Estimated by a model fitted to DFT

## baddeleyite-type hafnium(IV) oxide, defect pair of vanadium in an interstitial position and yttrium on the hafnium site
ML-predicted HSE06 results
remark: shallow levels aren't counted
charge-state transition level (+1/0) referenced to the VBM: 3.51 eV